| Compound | Theory | Remark | Formation energy [eV per atom] |
|---|---|---|---|
| amorphous 25P2O5–41.2SiO2–33.8TiO2 (mol%) | ML-r2SCAN+rVV10 | a learned potential made the glass | -2.8 |
| amorphous Si0.45B0.42Hf0.13O1.634N0.104 | ML-r2SCAN+rVV10 | a learned potential made the glass | -2.8 |
| amorphous Ge30Te60Se10 | ML-r2SCAN+rVV10 | a learned potential made the glass | 0.0 |
| W21Ni42P28B9 glass | ML-r²SCAN | a learned potential made the glass | -0.2 |
| amorphous Fe69Co17P14 | ML-r²SCAN | a learned potential made the glass | -0.1 |
| amorphous 53.6Li2O–40HfO2–6.4Ta2O5 (mol%) | ML-r2SCAN+rVV10 | a learned potential made the glass | -2.9 |
| amorphous 58.7In2O3–25.4HfO2–15.9ZrO2 (mol%) | ML-r2SCAN+rVV10 | a learned potential made the glass | -2.3 |
| amorphous Hf70Si27Al3 oxynitride with 18% N | ML-r2SCAN+rVV10 | a learned potential made the glass | -3.1 |
| amorphous 67.8SnO2–17B2O3–15.2WO3 (mol%) | ML-r2SCAN+rVV10 | a learned potential made the glass | -2.0 |
| Ni75P11Fe10Co4 glass | ML-r²SCAN | a learned potential made the glass | -0.1 |
| amorphous Ti41C37Si22 oxide | ML-r2SCAN+rVV10 | a learned potential made the glass | -2.8 |
| Co83Zr14B3 glass | ML-r²SCAN | a learned potential made the glass | 0.0 |
| amorphous 75SnO2–12ZnO–13GeO2 (mol%) | ML-r2SCAN+rVV10 | a learned potential made the glass | -1.7 |
| amorphous Zr0.77La0.23O0.809N0.717 | ML-r2SCAN+rVV10 | a learned potential made the glass | -2.7 |
| amorphous As43Sn43Ga14 oxide | ML-r2SCAN+rVV10 | a learned potential made the glass | -1.7 |
| amorphous 77Al2O3–23SrO (mol%) | ML-r2SCAN+rVV10 | a learned potential made the glass | -3.3 |